Surrogate-model predictions

ML-predicted r²SCAN+rVV10 run on R-3m RbTbSe2 (10-11) deposited on F-43m BeS (110) finished: work of separation (WoS) = 0.28 J m⁻²
ML-predicted r²SCAN+rVV10 run on Pm-3m CsAu (110) deposited on I41/amd HfSiO4 (100) finished: work of separation (WoS) = 0.71 J m⁻²
ML-predicted r²SCAN+rVV10 run on Im-3m V(100) on Fm-3m Mg2Sn(111) (remark: this method failed a lab check: work of separation) finished: work of separation (WoS) = 1.79 J m⁻²
ML-predicted r²SCAN+rVV10 run on P63/m Nb3Te4(10-10) on P63/mmc Ti2AlC(0001) finished: work of separation (WoS) = 2.45 J m⁻²
ML-predicted r²SCAN+rVV10 run on film of Nb (110) on B-terminated MoB2 (0001) (remark: this method has passed no lab check, and failed one on pairs that react) finished: interfacial cleavage energy = 5.76 J m⁻²
ML-predicted r²SCAN+rVV10 run on P63/mmc Ti(10-10) on P4/mmm SrNb4O6(001) finished: work of separation (WoS) = 2.62 J m⁻²
ML-predicted r²SCAN+rVV10 run on Fm-3m GeTe (110) deposited on R-3c Ba3W2O9 (01-12) finished: work of separation (WoS) = 0.5 J m⁻²
ML-predicted r²SCAN+rVV10 run on Fm-3m Al (100) deposited on I4/mcm Mo5Ge3 (110) finished: work of separation (WoS) = 3.23 J m⁻²